crystal, space group, method, "ideal solar cell efficiency η (thickness L = 0.5 μm, direct absorption) [%]"
VTi2Br6, "C2/m, no. 12", ML-r2SCAN+U+rVV10 shifted to the HSE06 gap, 6.9